ML-r2SCAN+rVV10 with HSE06 band edges gives Li(110) on NaTaO3(001) (orthorhombic perovskite structure) an electron barrier of -0.16 eV.